Estimated by a model fitted to DFT

Calculations on Ge diffusing interstitially in AlAs (No. 216) (zinc-blende, neutral) with estimated r²SCAN yield a migration barrier of 0.85 eV. Calculations on diffusion of C-site S via C vacancies in SiC (No. 186) (4H, neutral) with ML-predicted r²SCAN yield a migration barrier of 3.47 eV.